ML estimates for possibly hypothetical materials (not simulated directly)

[ML-r2SCAN] Na5IrO6 (space group C2/m), (100) surface: WF = 3.71 eV
[ML-r2SCAN] tetragonal Pd2Cu3Co4In13Mg2 (space group I-4m2): Drude plasma energy ħΩ_p = 2.98 eV
[ML-HSE06 + spin-orbit coupling] Al0.4375Ga0.5625As/GaAs0.5625Sb0.4375 on Al0.0625Ga0.9375As(001) (remark: this method failed a lab check): electron barrier from the first layer into the second layer = -0.19 eV
[ML-r2SCAN+rVV10 with HSE06 band edges] orthorhombic ThS2(001) with a trigonal Sc2C(10-10) overlayer (remark: this method failed a lab check): barrier height Φ_Bn = -0.15 eV
[ML-r2SCAN+rVV10] a-Ge-Te-S-Sn (28 at.% Te, 21 at.% S and 8 at.% Sn, balance Ge) (remark: a learned potential made the glass): formation energy relative to the pure elements = -0.06 eV/atom
[ML-r2SCAN+rVV10] MoSi-terminated Mo5Si3(110) (W5Si3 structure)–Mo(110) interface (remark: this method failed a lab check): interface separation energy = 4.87 J/m²
[ML-PBE0] tetragonal Pb13CoTi4Zr10O42 (space group P4mm): high-frequency dielectric constant ε_∞ = 5.16
[ML-HSE06 + spin-orbit coupling] In0.625Ga0.375As/Zn0.6875Mg0.3125Te on GaSb(001) (remark: this method failed a lab check): electron barrier from the first layer into the second layer = 1.57 eV
[ML-r2SCAN] monoclinic Ti2Cu2O5 (space group C2): estimated band-gap energy = 1.13 eV
[ML-r2SCAN+rVV10 with HSE06 band edges] cubic BP(110) on an orthorhombic Sb2S3(101) substrate: hole barrier from the film into the substrate = 0.31 eV
[ML-r2SCAN+rVV10] amorphous Tl62In19Ir14Hf5 oxide (remark: a learned potential made the glass): Young modulus = 40.7 GPa
[ML-r2SCAN] hexagonal Al3CuNb2 (space group P63/mmc): bulk resistivity at room temperature = 22.5 μΩ cm
[ML-r2SCAN+rVV10 with HSE06 band edges] CaF2(110) (fluorite structure)–Co(0001) interface: barrier height Φ_Bn = 4.28 eV
[ML-r2SCAN] hexagonal Al6Mo7B28 (space group P6/m): K_0 = 237 GPa
[ML-r2SCAN] orthorhombic PtZnSc2Sb2 (space group Imma): ΔE_f = -0.88 eV/atom
[ML-RPBE] orthorhombic Ga2Fe5As (space group Pbam), (041) surface: H adsorption energy (RPBE) = -0.67 eV
[ML-r2SCAN] cubic AgNaGe2Cl6 (space group Pa-3), (110) surface: E_surf = 0.13 J/m²
[ML-r2SCAN+rVV10] Cs3Bi (space group R-3): K_0 = 9.7 GPa
[ML-r2SCAN+rVV10] rhombohedral MgSrO2 (space group R-3m), (01-12) surface: ionization energy = 3.72 eV
[ML-r2SCAN+rVV10] B-terminated MoB2(0001) (rhombohedral MoB2 structure)–Ta(110) interface (remark: this method failed a lab check): interface separation energy = 5.86 J/m²
[ML-HSE06 + spin-orbit coupling] Cd0.3125Hg0.6875Te/Mg0.4375Hg0.5625Te interface, pseudomorphic on CdTe(110) (remark: this method failed a lab check): electron barrier from the first layer into the second layer = 0.52 eV
[ML-r2SCAN] rhombohedral SnBa2Li (space group R3m): bulk resistivity at room temperature = 121 μΩ cm
[ML-r2SCAN on a learned potential's paths] tetragonal Bi2Sc2Na2O (space group I4/mmm), O vacancy migration, path: the easiest: migration energy = 2.46 eV
[ML-r2SCAN+rVV10] VSi2(0001) (C40 structure)–Cr(110) interface (remark: this method failed a lab check): interface separation energy = 4.35 J/m²